Machine-learning estimates, not calculations

Crystal & Symmetry & System & Theory & Remark & Result \\
\hline
zinc-blende GaAs & - & Hf_Ga-Cr_i pair & estimated HSE06 & shallow levels aren't counted & transition level above valence band (+2/+1) 0.59 eV \\
cubic Sc2O3 & - & Mo_Sc-Si_Sc pair & estimated HSE06 & shallow levels aren't counted & location of ε(-1/-2) above the valence band edge 5.24 eV \\
CuAu-type InGaAs2 & - & complex of P at a site normally held by As and a single Sr atom replacing Ga at nearest-neighbour separation, an ordered alloy & surrogate HSE06 & - & energy gain upon P_As(0) + Sr_Ga(-1) → P_As–Sr_Ga(-1) 0.15 eV \\
orthorhombic Si2N2O & - & V_O defect directly beside Sn at a site normally held by Si & ML-HSE06 & - & binding energy of the -2 complex 2.18 eV \\
Ge & Fd-3m & Ag migration by the vacancy mechanism, diamond-cubic, on Ge's site, paired with a vacancy of Ge, charge -1 & ML-r2SCAN & - & rate-limiting migration barrier 1.16 eV \\
wurtzite AlN & - & Ta on Al's site next to Y on Al's site & ML-predicted HSE06 & - & binding energy evaluated at the conduction band's bottom 0.6 eV \\
wurtzite GaN & P63mc & complex of Be at a Ga site and a Ga atom at an interstitial site & ML-predicted HSE06 & - & pair binding energy at total charge +2 4.18 eV \\
rutile GeO2 & P42/mnm & nearest-neighbor pair of a Cu_i interstitial and Sb at a Ge site & estimated HSE06 & - & binding energy for all-neutral constituents 0.32 eV \\
ZnS & F-43m & Ta interstitial in charge state +5, zinc-blende & ML-estimated r2SCAN & - & energy barrier for diffusion (excluding formation) 1.82 eV \\
beta-Si3N4 & P63/m & Nb on the Si sublattice with Sr on the Si sublattice as its nearest neighbour & ML-estimated HSE06 & - & binding energy (positive if they attract) (Nb_Si(+1) + Sr_Si(+1) → Nb_Si–Sr_Si(+2)) 0.29 eV \\
periclase (MgO) & - & complex of Ag substituting for Mg and S on the O site & ML-predicted HSE06 & shallow levels aren't counted & transition level above valence band (+1/0) 1.11 eV \\
SrTiO3 & I4/mcm & N migration by the interstitial mechanism, tetragonal, charge -3 & ML-r2SCAN & - & diffusion barrier 1.67 eV \\
ZnTe & - & Be(Zn) diffusing via V(Zn) [-2], zinc-blende & ML-r2SCAN & - & migration energy 1.46 eV \\
SiGe & F-43m & vanadium migration by the interstitial mechanism, ordered zinc-blende, charge +1 & ML-r2SCAN meta-GGA & - & migration barrier 1.11 eV \\
c-Si & - & nearest-neighbour pair of substitutional Ge on the Si site and the Pd_Si substitutional defect & ML-estimated HSE06 & shallow levels aren't counted & transition level above valence band (+2/+1) 0.02 eV \\
corundum (Al2O3) & - & Li on Al's site next to Zn on Al's site & surrogate HSE06 & - & binding energy (positive if they attract) (Li_Al(0) + Zn_Al(0) → Li_Al–Zn_Al(0)) 0.54 eV \\
HfO2 & Pca21 & -2 state of Te atom at an interstitial site, polar orthorhombic & ML-r2SCAN & - & migration barrier 1.25 eV \\
Y2O3 & Ia-3 & interstitial As diffusion, bixbyite, charge +1 & surrogate r2SCAN & - & rate-limiting migration barrier 1.04 eV \\
wurtzite ZnO & - & As substituting for Zn in the first coordination shell of the O vacancy & ML-HSE06 & - & binding energy with pair and constituents neutral 0.7 eV \\
tetragonal SnO & - & O monovacancy and the Cr_i defect side by side & ML-estimated HSE06 & shallow levels aren't counted & thermodynamic charge transition level (+2/+1) from the valence band 0.5 eV \\
fcc Ni & - & La_Ni–V_Ni pair & ML-estimated r2SCAN & - & migration energy 1.73 eV \\
YF3 & - & mobile interstitial Sb in the -1 charge state, orthorhombic & surrogate r2SCAN & - & diffusion barrier 0.61 eV \\
rock-salt TiC & - & Ag_C bound to a nearest-neighbour C vacancy & surrogate r2SCAN & - & kinetic barrier to long-range diffusion 5.25 eV \\
rhombohedral LiTaO3 & - & Sb atom at an interstitial site with charge +1 & ML-predicted r2SCAN & - & migration energy 1.1 eV \\
BN & F-43m & vacancy-mediated Na_B (V_B partner) in charge state -5, zinc-blende & estimated r2SCAN & - & migration barrier 3.27 eV \\
sphalerite-type CdTe & - & Sr in place of one Cd atom next to a missing Te atom & ML-HSE06 & - & binding energy, neutral complex from neutral partners 0.5 eV \\
C & Fd-3m & nearest-neighbour configuration of a single Ag atom replacing C and a single B atom replacing C & ML-estimated HSE06 & - & reaction energy gain for Ag_C(+1) + B_C(-1) + h⁺ → Ag_C–B_C(+1) 3.3 eV \\
4H-SiC & P63mc & Pd-on-Si substitution and an interstitial F atom on neighbouring sites & estimated HSE06 & - & binding energy of the complex formed via Pd_Si(0) + F_i(+1) → Pd_Si–F_i(+1) 0.92 eV \\
crystalline InGaZnO4, with Ga and Zn ordered in rows & - & Re_In-V_Ga pair & ML-HSE06 & shallow levels aren't counted & thermodynamic +1/0 level above the valence band 1.78 eV \\
HfZrO4 & Pc & Ge_Hf-Ta_Hf pair, an ordered alloy & surrogate HSE06 & shallow levels aren't counted & -1/-2 transition level relative to the CBM (downward) 0.64 eV \\
GaP & - & diffusing N interstitials in charge state 0, zinc-blende & ML-r2SCAN & - & migration barrier 1.37 eV \\
2H-WSe2 & - & P occupying one W site and an extra Cr atom between lattice sites on neighbouring sites & surrogate HSE06 & - & binding energy (positive if they attract) (between neutral defects) 1.91 eV \\